Output of a DFT surrogate for materials that may not exist (not first-principles results).

ML-r2SCAN+rVV10 predicts that an ordered GeS0.8Se0.2(231) slab (I4/m) has an ionization potential of 4.76 eV. ML-r2SCAN+rVV10 with HSE06 band edges gives La2SiO5(100) deposited on Sr3SiO5(100) a valence offset (film less substrate) of -1.12 eV. ML-r2SCAN+rVV10 gives Cd3Re2Sn3Sb6P8 (P-1) (at 300 K) an isotopically pure lattice thermal conductivity of 2.95 W/(m K). ML-r2SCAN and r2SCAN+rVV10 gives BeInGaS4 (I-4) a static dielectric constant of 8.6. ML-r2SCAN+rVV10 predicts that amorphous P20Te65As15 (remark: a learned potential made the glass) has a density of 5.17 g/cm³. ML-r2SCAN+rVV10 predicts that C2Te2F6 (P21/c) has a hole mass of 1.88 m_e. ML-r2SCAN+U, with PBEsol+U's ε∞ predicts that Fe2Si4O11 (P-1) has a static dielectric constant of 6.29. ML-r²SCAN predicts that Fe2Ni7Pd12 (P1) has a bulk modulus of 186 GPa.